ML-DFT-r2SCAN gives La2SrO4 (space group Fd-3m) an ε_ion of 12.8.
ML-r²SCAN+rVV10 and HSE06 predicts that GaH6P3O6 (space group R-3) has an ε_ion of 2.20.
ML-r²SCAN+U and HSE06 predicts that Cu2CoZnP4O14 (space group P1) has an ε_ion of 4.9.
ML-DFT-r2SCAN predicts that Sc5LiS8 (space group I-4) has an ε_ion of 18.6.
ML-r²SCAN and r²SCAN+rVV10 gives BiBa4PO (space group I4mm) an ε_ion of 20.9.
ML-DFT-r2SCAN predicts that SnGeSi2 (space group I-42d) has an ε_ion of 0.134.
ML-DFT-r2SCAN predicts that Ba2Ti3O8 (space group C2/m) has an ε_ion of 51.
ML-r²SCAN and r²SCAN+rVV10 gives ZnCs2Br4 (space group P21/c) an ε_ion of 3.37.
ML-DFT-r2SCAN predicts that MgAg2SiO4 (space group I-4) has an ε_ion of 5.4.
ML-DFT-r2SCAN predicts that SrIBr (space group P-3m1) has an ε_ion of 2.72.
ML-r²SCAN and r²SCAN+rVV10 predicts that In2BP3 (space group I-4m2) has an ε_ion of 2.55.
ML-DFT-r2SCAN predicts that Be2Lu2GeO7 (space group Iba2) has an ε_ion of 8.7.
ML-DFT-r2SCAN predicts that SnO (space group P212121) has an ε_ion of 8.3.
ML-r²SCAN+U and HSE06 predicts that Mn15Fe3Ni4Sb6O50 (space group R3) has an ε_ion of 7.6.
ML-DFT-r2SCAN gives Bi16USe7O48 (space group P21/c) an ε_ion of 32.5.
ML-r²SCAN and HSE06 gives YPaO4 (space group R-3m) an ε_ion of 16.6.